compound & symmetry & case & method & migration barrier [eV] \\
\hline
In$_{2}$Zr$_{2}$N$_{3}$ & C2/m & interstitial N diffusion, path: the easiest & ML-r2SCAN on a learned potential's paths & 1.2 \\
Hf$_{3}$GeO$_{8}$ & P1 & V$_\text{O}$ migration, ion charge: -2, path: the easiest & ML-r2SCAN on a learned potential's paths & 0.7 \\
Y$_{3}$AsO$_{7}$ & Cmcm & V$_\text{Y}$ migration, ion charge: 3, path: the easiest & ML-HSE06 on a learned potential's paths & 2.4 \\
Y4Sb3As & P-43m & Y migration by the interstitial mechanism, path: the easiest & ML-r2SCAN+rVV10 on a learned potential's paths & 1.4 \\
CsRbK2OCl2 & I4mm & Rb migration by the vacancy mechanism, charge: 1, path: the easiest & ML-HSE06 on a learned potential's paths & 0.4 \\
Sr$_{4}$BiTaV$_{6}$O$_{22}$ & P1 & Vac$_\text{Bi}$ migration, ion charge: 2, path: the easiest & ML-HSE06 on a learned potential's paths & 2.1 \\
RbThTe$_{2}$Br & P2$_{1}$/m & interstitial Br diffusion, ion charge: -1, path: the easiest & ML-HSE06 on a learned potential's paths & 0.5 \\
In3Te4 & R-3m & Te migration by the interstitial mechanism, path: the easiest & ML-r2SCAN+rVV10 on a learned potential's paths & 0.4 \\
Lu$_{6}$SiSn$_{6}$O$_{23}$ & Cc & V$_\text{Lu}$ migration, ion charge: 3, path: the easiest & ML-HSE06 on a learned potential's paths & 2.5 \\
MgNbGa4O & Pmmn & O migration by the vacancy mechanism, path: the easiest & ML-r2SCAN on a learned potential's paths & 2.3 \\
TiNb$_{2}$C$_{3}$ & Immm & interstitial Ti diffusion, path: the easiest & ML-r2SCAN on a learned potential's paths & 1.1 \\
C$_{6}$H$_{4}$KN$_{3}$O$_{3}$S & P2$_{1}$2$_{1}$2$_{1}$ & V$_\text{H}$ migration, ion charge: 2, path: the easiest & ML-HSE06 on a learned potential's paths & 0.7 \\
Al$_{3}$YO$_{6}$ & R$\bar{3}$ & interstitial Al diffusion, ion charge: 3, path: the easiest & ML-HSE06 on a learned potential's paths & 1.6 \\
SrV$_{3}$O$_{8}$ & C2/c & Vac$_\text{Sr}$ migration, ion charge: 2, path: the easiest & ML-r2SCAN+U on a learned potential's paths & 2.0 \\
La$_{3}$LuO$_{6}$ & Ia$\bar{3}$ & V$_\text{La}$ migration, ion charge: 3, path: the easiest & ML-HSE06 on a learned potential's paths & 2.0 \\
CsRbMgF$_{4}$ & I4mm & interstitial F diffusion, ion charge: -1, path: the easiest & ML-HSE06 on a learned potential's paths & 0.1 \\